# Estimates from a network trained on simulations for known or invented materials (not simulated directly)

Crystal  Theory  Remark  Formation energy [eV/atom]
a-Al0.43Si0.29Hf0.22W0.06O1.845  ML-r2SCAN+rVV10  a learned potential made the glass  -3.15
amorphous Al62Y30Hf8 oxynitride with 24% N  ML-r2SCAN+rVV10  a learned potential made the glass  -2.95
a-SiZrAlOxNy (Si:Zr:Al = 94:4:2, O:N = 36:64)  ML-r2SCAN+rVV10  a learned potential made the glass  -1.69
a-Hf0.73Si0.22Y0.05O1.975  ML-r2SCAN+rVV10  a learned potential made the glass  -3.55
amorphous Mg38Hf31Al23Ti8 oxide  ML-r2SCAN+rVV10  a learned potential made the glass  -3.33
amorphous Si64N36 at 2.599 g/cm³  ML-r2SCAN+rVV10  a learned potential made the glass  -0.52
amorphous Fe0.8Si0.12B0.08 alloy  ML-r²SCAN  a learned potential made the glass  0.00
amorphous Ni0.6Co0.22Mo0.18 alloy  ML-r²SCAN  a learned potential made the glass  0.13
a-Zr0.75Ta0.25O2.125  ML-r2SCAN+rVV10  a learned potential made the glass  -3.50
a-Al0.57Y0.22Ta0.21O1.71  ML-r2SCAN+rVV10  a learned potential made the glass  -3.33
amorphous Sb55Ba45  ML-r2SCAN+rVV10  a learned potential made the glass  -0.86
amorphous Zn78Al11In11 oxide  ML-r2SCAN+rVV10  a learned potential made the glass  -1.78
amorphous Sb22In8Se70  ML-r2SCAN+rVV10  a learned potential made the glass  -0.18
a-As0.52S0.48  ML-r2SCAN+rVV10  a learned potential made the glass  -0.03
amorphous Cu0.54Ni0.28Al0.13Zr0.05 alloy  ML-r²SCAN  a learned potential made the glass  -0.11
a-Si0.86Zr0.09B0.05O1.975  ML-r2SCAN+rVV10  a learned potential made the glass  -3.00